Estimated by a model fitted to DFT

Within ML-r²SCAN+rVV10, Pbam Ti9Se2(010) on P-3m1 Ge2As2Te5(0001) (remark: this method failed a lab check: work of separation) is found to have a W_sep of 1.29 J m-2. cubic Cr(110) on a tetragonal CuGaSe₂(101) substrate was studied in ML-r²SCAN+rVV10 (remark: this method failed a lab check: work of separation), where its W_sep equals 2.05 J m-2.